Estimated by a model fitted to DFT

| Formula | Theory | Remark | Ideal work of separation [J/m^2] |
|---|---|---|---|
| P63/m Nb3Te4(10-10) on Fm-3m CdF2(110) | ML-r²SCAN+rVV10 | this method failed a lab check: work of separation | 1.3 |
| FeAl6 (001)/VIr3 (110) interface | ML-r²SCAN+rVV10 | - | 5.57 |
| OsSi (100)/SnO2 (100) interface | ML-r²SCAN+rVV10 | - | 2.21 |
| SrMoO4 (001)/PbSb2O6 (10-12) interface | ML-r²SCAN+rVV10 | - | 0.86 |